Task: estimate the ML-r2SCAN+D3 result for non-crystalline GeSiSbTeSe (atomic ratio Ge:Si:Sb:Te:Se = 16:15:15:7:47) (remark: a learned potential made the glass).
Answer: predicted gap without tail states 1.54 eV

Task: estimate the ML-r²SCAN result for monoclinic Y$_3$SbS$_2$ (C2/c).
Answer: energy of formation -1.94 eV per atom

Task: estimate the ML-HSE06 result for tetragonal copper cadmium germanium selenide (I$\bar{4}$2m).
Answer: predicted band gap 0.86 eV

Q: What does ML-r²SCAN give for cubic ScNiPdIn (F$\bar{4}$3m)?
A: The bulk modulus is 132 GPa.

Task: estimate the ML model of the study of a defect (r2SCAN, against HSE06's band edges) result for In on Mg's site in Mg8ZnN6 (P63/mcm) (remark: further charges may be stable).
Answer: defect's formation energy in mid-gap, under the growth that favours it 0.66 eV

Task: estimate the ML-r2SCAN+rVV10 result for amorphous Ge15S50Se19Bi16 (remark: a learned potential made the glass).
Answer: density 3.88 g/cm³

Task: estimate the ML-GW (G0W0@HSE06) result for monoclinic Na$_2$B$_2$Se$_5$ (C2/c).
Answer: predicted band gap 3.54 eV

Task: estimate the ML-HSE06 result for CaZn5Ge2P2O13 (P4/m).
Answer: predicted band gap 4.10 eV

Task: estimate the ML-r2SCAN+rVV10 result for amorphous Co58P32Si10 oxide (remark: a learned potential made the glass).
Answer: formation energy -2.21 eV/atom

Task: estimate the ML-r2SCAN and r2SCAN+rVV10 result for monoclinic ordered K$_{0.5}$Na$_{0.5}$Br (Cc).
Answer: electronic permittivity 2.57

Q: What does ML-HSE06 give for a magnesium atom occupying a scandium lattice site (MgSc) in monoclinic YScTe$_2$Se$_2$ (C2/c) (remark: further charges may be stable)?
A: The transition level above valence band (0/-1) is 0.03 eV.

Task: estimate the ML-r²SCAN result for rhombohedral Zn$_3$Mn$_4$GeN$_8$ (R3m).
Answer: predicted band gap 0.00 eV

Task: estimate the ML-DD-RSH-CAM result for a nitrogen atom occupying an oxygen lattice site (NO) in rhombohedral YAB (R32) (remark: further charges may be stable).
Answer: transition level above valence band (0/-1) 4.42 eV

Q: What does ML-r²SCAN give for a (001)-oriented orthorhombic DyFeC$_2$ surface (Amm2)?
A: The work function is 2.22 eV.

Q: What does ML-HSE06 give for cubic La$_3$VBr$_3$ (I4$_1$32)?
A: The predicted band gap is 0.00 eV.

Task: estimate the ML-r2SCAN+rVV10 result for Fr2KSb (P63/mmc).
Answer: mean electron mass 0.154 electron masses